Estimated by a model fitted to DFT

[estimated hybrid DFT (HSE06)] 4H-silicon carbide in P63mc, Y-N pair (Y_Si–N_i) (remark: shallow levels aren't counted): transition level above valence band (+1/0) = 0.75 eV
[ML-hybrid DFT (HSE06)] θ-Al2O3 in C2/m, Ba on Al's site next to C on O's site (remark: shallow levels aren't counted): transition level above valence band (+4/+3) = 0.63 eV
[ML-estimated hybrid DFT (HSE06)] β-Ga2O3 in C2/m, Ca on Ga's site next to interstitial F (remark: shallow levels aren't counted): transition level above valence band (-1/-2) = 1.79 eV
[ML-hybrid DFT (HSE06)] ordered Hf0.5Zr0.5O2 in Pc, Br-N pair (Br_O–N_i), ordered arrangement of the alloy atoms (remark: shallow levels aren't counted): transition level above valence band (+4/+3) = 1.26 eV
[estimated hybrid DFT (HSE06)] α-quartz germanium dioxide in P3121, Li-S pair (Li_Ge–S_O) (remark: shallow levels aren't counted): transition level above valence band (+1/-1) = 2.77 eV
[ML-hybrid DFT (HSE06)] monoclinic HfO2 in P21/c, Mo on Hf's site next to Sn on Hf's site (remark: shallow levels aren't counted): transition level above valence band (+2/+1) = 2.65 eV
[ML-predicted hybrid DFT (HSE06)] InGaZnO4 (IGZO) in P2/m, Al-In pair (Al_Ga–In_i), ordered arrangement of the alloy atoms (remark: shallow levels aren't counted): transition level above valence band (+3/+1) = 2.54 eV
[surrogate hybrid DFT (HSE06)] zinc-blende CdTe in F-43m, Mn on Cd's site next to interstitial Cl (remark: shallow levels aren't counted): transition level above valence band (+1/0) = 0.49 eV
[ML-hybrid DFT (HSE06)] monoclinic zirconia in P21/c, Be-H pair (Be_Zr–H_i) (remark: shallow levels aren't counted): transition level above valence band (+2/+1) = 0.44 eV
[ML-hybrid DFT (HSE06)] zinc-blende Si0.5Ge0.5, Au-C pair (Au_Si–C_i), ordered arrangement of the alloy atoms (remark: shallow levels aren't counted): transition level above valence band (+1/0) = 0.07 eV
[ML-estimated hybrid DFT (HSE06)] alpha-quartz silica, Hf-S pair (Hf_Si–S_O) (remark: shallow levels aren't counted): transition level above valence band (0/-2) = 7.26 eV
[ML-estimated hybrid DFT (HSE06)] ZnO (zinc oxide), H-Li pair (H_i–Li_i) (remark: shallow levels aren't counted): transition level above valence band (+2/0) = 2.52 eV
[ML-estimated hybrid DFT (HSE06)] AlN (aluminum nitride), Sn-C pair (Sn_Al–C_i) (remark: shallow levels aren't counted): transition level above valence band (+2/+1) = 1.66 eV
[ML-hybrid DFT (HSE06)] GaAs (gallium arsenide), Sn-Zr pair (Sn_Ga–Zr_Ga) (remark: shallow levels aren't counted): transition level above valence band (+2/0) = 1.34 eV
[ML-hybrid DFT (HSE06)] 2H-MoS2 in P63/mmc, In on Mo's site next to Ta on Mo's site (remark: shallow levels aren't counted): transition level above valence band (-1/-2) = 0.35 eV
[estimated hybrid DFT (HSE06)] MgO (magnesium oxide), As-Ge pair (As_O–Ge_Mg) (remark: shallow levels aren't counted): transition level above valence band (+4/+3) = 0.5 eV